Compound  Space group  Case  Functional  Remark  Result
Cr(111) with a SrGa$_2$Te$_4$(010) overlayer  -  -  ML-r2SCAN+rVV10  this method failed a lab check  work of separation 1.64 J/m²
SrTiO3/CaSnO3 on BiGa0.75Sc0.25O3(001)  -  -  an ML model of a dielectric-dependent hybrid with spin–orbit coupling  this method failed a lab check  conduction band discontinuity ΔE$_c$ (positive if higher in CaSnO$_3$) 0.61 eV
film of ZrAl$_3$ on AlGaN$_2$(0001)  -  -  ML-DFT (r2SCAN)  -  energy per unit interface area 0.83 J/m²
GaAl3O6  R-3  interstitial H  an ML model of the study of a defect (r2SCAN, against HSE06's band edges)  further charges may be stable  defect formation energy for a midgap Fermi level, minimized over the allowed atomic chemical potentials 1.71 eV
Gd$_4$O$_4$Se$_3$  Amm2, orthorhombic  -  ML-DFT (r2SCAN)  -  static dielectric constant κ 23.1
Y$_2$Ta$_2$V$_3$Ga$_6$Cu  P4/mmm, tetragonal  -  ML-DFT (r2SCAN)  -  K$_0$ 118 GPa
W$_{47}$Ta$_{33}$B$_{20}$ glass (at.%)  -  -  ML-DFT (r2SCAN)  a learned potential made the glass  formation energy per atom (E$_{form}$) 0.07 eV atom⁻¹
Cd2GaO2N  I4mm  -  ML-GW (G₀W₀@r2SCAN)  -  predicted E$_g$ 1.19 eV
NaBaCaSiS4F  P21/c  -  ML-DFT (r2SCAN)  -  formation energy per atom -2.15 eV atom⁻¹
Li$_2$BaP$_2$  I4/mmm, tetragonal  -  ML-r2SCAN+rVV10  -  predicted E$_g$ 0.29 eV
TiK2Ga5  #139  -  ML-DFT (r2SCAN)  -  K$_0$ 28.0 GPa
P-3m1 Hf2N2S(0001) on P21/c La2SiO5(100), fit 3  -  -  ML-r2SCAN+rVV10  this method failed a lab check  work of separation 1.18 J/m²